Estimates, from a fitted model

For each compound: ML-estimated index of refraction; ML-estimated volume per atom V₀ [Å³]; ML-estimated formation energy [eV per atom]; ML-estimated high-frequency dielectric constant
BeGaSiO$_{5}$H is 1.70 9.2 -2.56 2.8
Zn$_{0.45}$Cd$_{0.55}$Te is 2.75 31 -0.53 7.2
Ca$_{1.5}$O$_{6.5}$Pb$_{0.5}$SbSn is 2.02 12.9 -2.27 4.0
V$_{2}$BaO$_{2}$F$_{8}$ (C2/m, #12) is 1.61 14.0 -3.11 2.7
Li2SiF6 (Fm-3m) is 1.36 9.9 -3.42 1.9
CO6ClBr3 is 1.82 18.6 -0.19 3.4
Ca$_{3}$B$_{2}$Ge$_{3}$O$_{12}$ is 1.75 11.4 -2.71 3.1
Sr$_{0.6}$Ba$_{0.4}$Cl$_{2}$ is 1.66 29 -2.88 2.8